formula, space group, case, theory, remark, result
YSiOx glass (Y:Si = 53:47), -, -, ML-r2SCAN meta-GGA, a learned potential made the glass, formation energy -3.40 eV/atom
(010)-oriented intermetallic VMn surface, "Cmmm, no. 65", -, "ML-BEEF-vdW, on RPBE's structures", -, adsorption energy of N by BEEF-vdW -1.96 eV
amorphous Si77Al23 oxynitride with 17% N, -, -, ML-r2SCAN meta-GGA, a learned potential made the glass, formation energy -2.57 eV/atom
Mg3IrPt2, Cmmm, -, ML-r2SCAN meta-GGA, -, bulk modulus 146 GPa
interface between Sr3Fe and HfO2, -, -, ML-r2SCAN meta-GGA, a learned potential made the glass; this method failed a lab check, effective work function 3.24 eV
lutetium hafnium oxide Lu4Hf3O12, "P1, no. 1", -, ML-r2SCAN meta-GGA, -, static dielectric constant 18.5
(11-1)-oriented AlAgGe2O6 surface, "C2/c, no. 15", -, ML-r2SCAN meta-GGA, -, ionization potential 6.55 eV
Mn5Si3-type pentatitanium trisilicide, -, -, ML-r2SCAN meta-GGA, -, mean linear thermal expansion at 300 K 7.6 ppm/K
ruthenium manganese indium silicide Ru4Mn8In3Si, "R-3m, no. 166", "point defect V_Mn^{0}, Mn-rich growth conditions", ML-r2SCAN meta-GGA, -, formation energy 0.77 eV
(211)-oriented intermetallic AuCdIn surface, "F-43m, no. 216", -, ML-r2SCAN meta-GGA, -, surface energy 0.77 J/m2
BaSnO3/La0.5Bi0.5ScO3 on PbSnO3(001), -, -, an ML model of a dielectric-dependent hybrid + SOC, this method failed a lab check, hole barrier from the first layer into the second -1.34 eV
niobium titanium nitride NbTi2N2, "R-3m, no. 166", (10-11) slab, ML-r²SCAN+rVV10, -, work function 3.65 eV
Mg2Li6GeS6, "R-3, no. 148", -, ML-r2SCAN meta-GGA, -, predicted band gap 3.09 eV
calcium zinc oxide CaZn7O8, "P3m1, no. 156", -, ML-r2SCAN meta-GGA, -, electron effective mass 0.244 m_e
cesium thallium hafnium oxide Cs3TlHf2O6, "P1, no. 1", -, ML-r2SCAN meta-GGA, -, electronic permittivity 3.35
copper zirconium oxide Cu2ZrO4, "C2/m, no. 12", "(100) slab, from the bulk band edges", ML-HSE06 hybrid DFT, -, ionization potential 6.85 eV